Estimates, from a fitted model

Columns: ML-estimated thermal conductivity [W/(cm K)]; ML-estimated enthalpy of formation [eV/atom]; ML-estimated bulk modulus [GPa]; ML-estimated highest zone-centre phonon frequency [cm⁻¹]
BaGa4Se4.2S2.8: 0.0074, -1.15, 41.1, 378
Mn₃Ge₂Se₆: 0.0273, -0.60, 37.6, 309
DyAlP₂: 0.0485, -1.20, 85, 414
Cl₃Se₈: 0.0103, -0.17, 12.2, 310
NaSn₂Br₅: 0.00448, -1.07, 16.7, 174
CdLaSeO: 0.0230, -2.28, 66, 418
SnCl₄ (tin(IV) chloride): 0.0125, -1.07, 8.1, 402
CdGa₂GeSe₆: 0.0110, -0.64, 39.7, 307